4H-SiC–a-Hf0.6Ta0.4O1.34N0.57 interface by ML-r²SCAN with hybrid band edges (remark: a learned potential made the glass; this method failed a lab check) → electron barrier height -0.18 eV
4H-SiC–a-Si0.8Y0.2O1.9 interface by ML-r²SCAN with hybrid band edges (remark: a learned potential made the glass; this method failed a lab check) → electron barrier height 2.42 eV
amorphous Be2Pr2O5 on 4H-SiC by ML-r²SCAN with hybrid band edges (remark: a learned potential made the glass; this method failed a lab check; 4f levels left out) → electron barrier height 0.64 eV
amorphous Mg0.6Hf0.4O0.85N0.37 on monolayer WS2 by ML-r²SCAN with hybrid band edges (remark: a learned potential made the glass; this method failed a lab check) → electron barrier height 2.29 eV
1L-WS2–a-Sc0.9Ti0.1O1.55 interface by ML-r²SCAN with hybrid band edges (remark: a learned potential made the glass; this method failed a lab check) → electron barrier height 2.07 eV
amorphous Ga0.8Nd0.2O1.5 on 4H-SiC by ML-r²SCAN with hybrid band edges (remark: a learned potential made the glass; this method failed a lab check; 4f levels left out) → electron barrier height -0.59 eV
1L-WSe2–a-Ti0.5Y0.5O1.27N0.32 interface by ML-r²SCAN with hybrid band edges (remark: a learned potential made the glass; this method failed a lab check) → electron barrier height 1.42 eV
1L-WSe2–a-Nb0.9Al0.1O2.4 interface by ML-r²SCAN with hybrid band edges (remark: a learned potential made the glass; this method failed a lab check) → electron barrier height -0.45 eV
GaN–a-Hf0.7In0.3O1.35N0.34 interface by ML-r²SCAN with hybrid band edges (remark: a learned potential made the glass; this method failed a lab check) → electron barrier height 0.26 eV
GaP–a-Si0.7Al0.3O1.13N0.48 interface by ML-r²SCAN with hybrid band edges (remark: a learned potential made the glass; this method failed a lab check) → electron barrier height 2.64 eV
AlGaAs2–a-Al0.8B0.2O0.33N0.78 interface by ML-r²SCAN with hybrid band edges (remark: a learned potential made the glass; this method failed a lab check) → electron barrier height 1.08 eV
Ge–a-NdTaO4 interface by ML-r²SCAN with hybrid band edges (remark: a learned potential made the glass; this method failed a lab check; 4f levels left out) → electron barrier height 2.42 eV
SiGe–a-La0.8Ti0.2O1.6 interface by ML-r²SCAN with hybrid band edges (remark: a learned potential made the glass; this method failed a lab check) → electron barrier height 2.22 eV
SiGe–a-NdBO3 interface by ML-r²SCAN with hybrid band edges, after melting in r²SCAN (remark: this method failed a lab check; 4f levels left out) → electron barrier height 2.76 eV
amorphous Be0.6Hf0.4O1.4 on Si by ML-r²SCAN with hybrid band edges (remark: a learned potential made the glass; this method failed a lab check) → electron barrier height 1.97 eV
4H-SiC–a-Sc0.6Tb0.4O1.5 interface by ML-r²SCAN with hybrid band edges (remark: a learned potential made the glass; this method failed a lab check; 4f levels left out) → electron barrier height 0.31 eV
1L-MoS2–a-Hf0.9Zr0.1O2 interface by ML-r²SCAN with hybrid band edges (remark: a learned potential made the glass; this method failed a lab check) → electron barrier height 2.28 eV
1L-WSe2–a-Ti0.9Y0.1O1.95 interface by ML-r²SCAN with hybrid band edges (remark: a learned potential made the glass; this method failed a lab check) → electron barrier height -0.20 eV
GaN–a-Ta0.8Ga0.2O2.3 interface by ML-r²SCAN with hybrid band edges (remark: a learned potential made the glass; this method failed a lab check) → electron barrier height 1.40 eV
InP–a-NbO1.82N0.45 interface by ML-r²SCAN with hybrid band edges (remark: a learned potential made the glass; this method failed a lab check) → electron barrier height 0.96 eV
amorphous V2Si2O9 on GaN by ML-r²SCAN with hybrid band edges (remark: a learned potential made the glass; this method failed a lab check) → electron barrier height 1.39 eV
4H-SiC–a-Nb0.8Hf0.2O2.06N0.23 interface by ML-r²SCAN with hybrid band edges (remark: a learned potential made the glass; this method failed a lab check) → electron barrier height -0.36 eV
amorphous Tm1O0.33N0.78 on GaN by ML-r²SCAN with hybrid band edges (remark: a learned potential made the glass; this method failed a lab check; 4f levels left out) → electron barrier height 0.36 eV
amorphous Si0.6Sr0.4O1.6 on GaAs by ML-r²SCAN with hybrid band edges (remark: a learned potential made the glass; this method failed a lab check) → electron barrier height 2.72 eV